Task: estimate the ML-HSE06 with spin-orbit coupling where it matters, over all directions result for Sr2CdCu2O5 (space group P31m).
Answer: m_e* 0.97 m_0

Task: estimate the ML-r2SCAN+rVV10 result for Ga2TeS2 (space group Cc).
Answer: m_e* 0.29 m_0

Task: estimate the ML-r2SCAN+rVV10 result for Ba2KO2Br (space group R-3m).
Answer: m_e* 0.64 m_0

Task: estimate the ML-HSE06 with spin-orbit coupling where it matters, over all directions result for Sc5Tl6Ga5O24 (scandium thallium gallium oxide) (space group R3).
Answer: m_e* 0.34 m_0

Task: estimate the ML-DFT (r2SCAN) result for BaCa7ZnSe2O14 (space group Cm).
Answer: m_e* 1.11 m_0

Task: estimate the ML-r2SCAN+rVV10 result for RbBa2Cl5 (rubidium barium chloride) (space group Immm).
Answer: m_e* 0.77 m_0

Task: estimate the ML-r2SCAN+rVV10 result for Ca2MgAs2 (calcium magnesium arsenide) (space group Cmc2_1).
Answer: m_e* 0.41 m_0

Q: What does ML-DFT (r2SCAN) give for YNb3O6 (yttrium niobium oxide) (space group C2/m)?
A: The m_e* is 1.85 m_0.

Q: What does ML-DFT (r2SCAN) give for CuSi2O5 (space group Pnnm)?
A: The m_e* is 24.9 m_0.

Task: estimate the ML-DFT (r2SCAN) result for LaPtTaO6 (lanthanum platinum tantalum oxide) (space group P312).
Answer: m_e* 2.61 m_0

Q: What does ML-r2SCAN+rVV10 give for HgCd4Ga2Se8 (mercury cadmium gallium selenide) (space group P2_1/m)?
A: The m_e* is 0.132 m_0.

Task: estimate the ML-DFT (r2SCAN) result for KRbGd4F14 (potassium rubidium gadolinium fluoride) (space group P1).
Answer: m_e* 38 m_0